Estimated by a model fitted to DFT

According to estimated r2SCAN+rVV10, hexagonal titanium monoselenide (10-10) deposited on silica(001) (P41212) (remark: this method failed a lab check: work of separation) has an interface separation energy of 1.7 J/m2.

At the estimated r2SCAN+rVV10 level, rhombohedral Bi3Se4(0001) deposited on orthorhombic Cu2CdSiS4(010) (remark: this method failed a lab check: work of separation) shows an interface separation energy of 0.27 J/m2.

According to estimated r2SCAN+rVV10, orthorhombic trinickel boride (010) deposited on cubic VFeSb(110) (remark: this method failed a lab check: work of separation) has an interface separation energy of 4 J/m2.

According to estimated r2SCAN+rVV10, tetragonal Nb5Ge3(101) deposited on tetragonal magnesium silicon arsenide (100) (remark: this method failed a lab check: work of separation) has an interface separation energy of 2.54 J/m2.

According to estimated r2SCAN+rVV10, rhombohedral sodium yttrium sulfide (0001) deposited on orthorhombic YCuS2(001) has an interface separation energy of 0.65 J/m2.

At the estimated r2SCAN+rVV10 level, orthorhombic silicon diselenide (010) deposited on cubic barium stannate (100) shows an interface separation energy of 0.39 J/m2.

At the estimated r2SCAN+rVV10 level, trigonal Zr5Te6(10-10) deposited on cubic nickel monoaluminide (111) shows an interface separation energy of 2.38 J/m2.

According to estimated r2SCAN+rVV10, tetragonal ruthenium dioxide (101) deposited on cubic mercuric fluoride (111) (remark: this method failed a lab check: work of separation) has an interface separation energy of 1.51 J/m2.

At the estimated r2SCAN+rVV10 level, Imm2 Cu2SnTe3(010) on Fm-3m TiC(100) shows an interface separation energy of 1.06 J/m2.

At the estimated r2SCAN+rVV10 level, Pnma Sb2S3(100) on Pm-3m LaAlO3(110) shows an interface separation energy of 0.69 J/m2.

At the estimated r2SCAN+rVV10 level, R-3 Pd20Te7(11-20) on Pnma Ni2Ge(100) shows an interface separation energy of 2.56 J/m2.

At the estimated r2SCAN+rVV10 level, cubic NdHg(110) deposited on cubic zinc sulfide (110) (remark: this method failed a lab check: work of separation) shows an interface separation energy of 1.64 J/m2.

At the estimated r2SCAN+rVV10 level, hexagonal Hf5Ge3(0001) deposited on tetragonal lanthanum oxytelluride (101) (remark: this method failed a lab check: work of separation) shows an interface separation energy of 1.62 J/m2.

At the estimated r2SCAN+rVV10 level, cubic AuZn(110) deposited on tetragonal La2BiO2(101) shows an interface separation energy of 1.29 J/m2.

According to estimated r2SCAN+rVV10, a molybdenum(110) coating on fluorite-type thorium dioxide (111) (remark: this method failed a lab check: a work of adhesion's change between two substrates) has a work of interfacial separation per unit area of 1.48 J/m2.

According to estimated r2SCAN+rVV10, hexagonal nickel arsenide (10-10) deposited on cubic YRh2(110) has an interface separation energy of 2.88 J/m2.